A fitted model's guesses for possibly hypothetical materials (not first-principles results):

When Fd-3m LaMg2(110) on Fm-3m Rh(111) is calculated with ML-r²SCAN+rVV10, the junction contact potential is -1.99 eV.
When Pm-3m ThRh3(100) on P-31c Ti6O(10-10) is calculated with ML-r²SCAN+rVV10, the junction contact potential is 1.56 eV.
When monoclinic MoO2(10-1) on top of NdSb(100) is calculated with ML-r²SCAN+rVV10, the junction contact potential is 1.16 eV.
We ran ML-r²SCAN+rVV10 on Fd-3m LuIr2(100) on Fm-3m TaC(100) and found that its junction contact potential is 1.08 eV.
When Mo2N(001) on top of V2B3(111) is calculated with ML-r²SCAN+rVV10, the junction contact potential is -1.01 eV.
When P4/mmm MnIr(110) on Fm-3m Cu(110), fit 4 is calculated with ML-r²SCAN+rVV10, the junction contact potential is 0.29 eV.
We ran ML-r²SCAN+rVV10 on Al(110) on top of Nb5Se4(110) and found that its junction contact potential is 0.37 eV.
When Fe(100) on top of Ir(100) is calculated with ML-r²SCAN+rVV10, the junction contact potential is -1.74 eV.